Al0.375Ga0.625Sb/In0.875Ga0.125As0.5625P0.4375 on InP(110) by ML-HSE06+SOC -> predicted second layer's gap 0.8 eV
CdSe0.8125Te0.1875/In0.8125Al0.1875As on AlAs0.25Sb0.75(001) by ML-HSE06+SOC -> predicted second layer's gap 0.7 eV
In₀.₃₁₂₅Ga₀.₆₈₇₅As₀.₅P₀.₅/Ga₀.₅₆₂₅Al₀.₄₃₇₅As heterostructure grown on Al₀.₇₅Ga₀.₂₅As(001) by ML-HSE06+SOC -> predicted second layer's gap 1.9 eV
GaN/In0.1875Ga0.8125N on Cd0.25Zn0.75O(0001) by ML-HSE06+SOC -> predicted second layer's gap 2.4 eV
Ga₀.₄₃₇₅Al₀.₅₆₂₅P/Ga₀.₅Al₀.₅P heterostructure grown on GaAs(001) by ML-HSE06+SOC -> predicted second layer's gap 1.8 eV
Ge₀.₀₃₁₂₅Si₀.₉₆₈₇₅/Ge₀.₅₉₃₇₅Si₀.₄₀₆₂₅ heterostructure grown on Si₀.₇₅Ge₀.₂₅(001) by ML-HSE06+SOC -> predicted second layer's gap 0.8 eV
In₀.₅Ga₀.₅As₀.₅₆₂₅P₀.₄₃₇₅/Al₀.₂₅Ga₀.₇₅As₀.₃₇₅P₀.₆₂₅ heterostructure grown on AlAs₀.₄₃₇₅P₀.₅₆₂₅(001) by ML-HSE06+SOC -> predicted second layer's gap 2.0 eV
Mg₀.₁₂₅Cd₀.₈₇₅Se/Mg₀.₀₆₂₅Zn₀.₉₃₇₅Te heterostructure grown on AlSb(001) by ML-HSE06+SOC -> predicted second layer's gap 2.0 eV
In0.5Ga0.5As0.9375Sb0.0625/In0.875Ga0.125As0.1875P0.8125 on InP(001) by ML-HSE06+SOC -> predicted second layer's gap 1.2 eV
Hg₀.₄₃₇₅Zn₀.₅₆₂₅S₀.₈₇₅Te₀.₁₂₅/gallium arsenide heterostructure grown on In₀.₂₅Ga₀.₇₅As(001) by ML-HSE06+SOC -> predicted second layer's gap 1.0 eV
Al₀.₃₇₅In₀.₆₂₅As/In₀.₂₅Al₀.₇₅As₀.₃₁₂₅Sb₀.₆₈₇₅ heterostructure grown on InP(001) by ML-HSE06+SOC -> predicted second layer's gap 1.2 eV
In₀.₉₃₇₅Ga₀.₀₆₂₅P₀.₅₆₂₅Sb₀.₄₃₇₅/In₀.₃₇₅Al₀.₆₂₅As₀.₄₃₇₅Sb₀.₅₆₂₅ heterostructure grown on InAs₀.₃₁₂₅Sb₀.₆₈₇₅(001) by ML-HSE06+SOC -> predicted second layer's gap 0.63 eV
Al₀.₉₃₇₅In₀.₀₆₂₅N₀.₃₇₅P₀.₆₂₅/Zn₀.₅Hg₀.₅S heterostructure grown on InP(001) by ML-HSE06+SOC -> predicted second layer's gap 1.3 eV
In0.4375Ga0.5625As/In0.75Al0.25As on GaAs0.625Sb0.375(001) by ML-HSE06+SOC -> predicted second layer's gap 0.9 eV
Mg₀.₃₇₅Hg₀.₆₂₅Se/MgTe₀.₅₆₂₅S₀.₄₃₇₅ heterostructure grown on CdS₀.₅Te₀.₅(001) by ML-HSE06+SOC -> predicted second layer's gap 2.8 eV
Cd₀.₇₅Zn₀.₂₅Se/GaSb₀.₉₃₇₅As₀.₀₆₂₅ heterostructure grown on In₀.₁₂₅Al₀.₈₇₅Sb(001) by ML-HSE06+SOC -> predicted second layer's gap 0.35 eV
GaSb₀.₅₆₂₅As₀.₄₃₇₅/AlP₀.₅₆₂₅As₀.₄₃₇₅ heterostructure grown on InP(001) by ML-HSE06+SOC -> predicted second layer's gap 1.5 eV
In₀.₅Al₀.₃₁₂₅Ga₀.₁₈₇₅As/Al₀.₄₃₇₅Ga₀.₅₆₂₅As₀.₂₅Sb₀.₇₅ heterostructure grown on InP(001) by ML-HSE06+SOC -> predicted second layer's gap 1.2 eV
In₀.₁₂₅Al₀.₅Ga₀.₃₇₅As/magnesium sulfide heterostructure grown on GaAs(001) by ML-HSE06+SOC -> predicted second layer's gap 4.5 eV
Ga₀.₈₇₅Al₀.₁₂₅As/Ga₀.₅Al₀.₅As heterostructure grown on In₀.₁₂₅Ga₀.₈₇₅As(110) by ML-HSE06+SOC -> predicted second layer's gap 1.9 eV
gallium nitride/Zn₀.₈₁₂₅Mg₀.₁₈₇₅O heterostructure grown on ZnO(0001) by ML-HSE06+SOC -> predicted second layer's gap 3.0 eV
zinc telluride/Hg₀.₆₈₇₅Zn₀.₀₆₂₅Cd₀.₂₅Te heterostructure grown on CdTe(001) by ML-HSE06+SOC -> predicted second layer's gap 0.16 eV
Ga₀.₉₃₇₅Al₀.₀₆₂₅N/In₀.₀₆₂₅Al₀.₆₈₇₅Ga₀.₂₅N heterostructure grown on GaN(0001) by ML-HSE06+SOC -> predicted second layer's gap 4.3 eV
In₀.₁₈₇₅Al₀.₀₆₂₅Ga₀.₇₅As/Al₀.₀₆₂₅Ga₀.₉₃₇₅P₀.₆₈₇₅Sb₀.₃₁₂₅ heterostructure grown on GaAs(110) by ML-HSE06+SOC -> predicted second layer's gap 1.5 eV
AlSb₀.₂₅As₀.₇₅/GaP₀.₁₂₅As₀.₈₇₅ heterostructure grown on AlAs(001) by ML-HSE06+SOC -> predicted second layer's gap 1.4 eV
GaAs0.9375Sb0.0625/Al0.0625Ga0.9375Sb on GaSb(110) by ML-HSE06+SOC -> predicted second layer's gap 0.6 eV
Cd₀.₇₅Zn₀.₂₅Te/Cd₀.₆₂₅Zn₀.₃₇₅Te heterostructure grown on MgTe(001) by ML-HSE06+SOC -> predicted second layer's gap 1.4 eV
ZnTe/ZnSe0.3125Te0.6875 on InP(001) by ML-HSE06+SOC -> predicted second layer's gap 1.9 eV
Ga₀.₅₆₂₅In₀.₄₃₇₅P/aluminum phosphide heterostructure grown on InP(001) by ML-HSE06+SOC -> predicted second layer's gap 1.4 eV
In0.5Al0.5As0.3125P0.6875/AlAs0.25P0.75 on GaAs0.75P0.25(001) by ML-HSE06+SOC -> predicted second layer's gap 2.0 eV
Mg₀.₆₂₅Zn₀.₃₇₅S/Ga₀.₃₇₅In₀.₆₂₅P heterostructure grown on Zn₀.₁₂₅Mg₀.₈₇₅S(110) by ML-HSE06+SOC -> predicted second layer's gap 1.8 eV
Hg0.375Cd0.5Mg0.125S0.1875Se0.25Te0.5625/CdS0.4375Se0.5625 on ZnTe(110) by ML-HSE06+SOC -> predicted second layer's gap 1.6 eV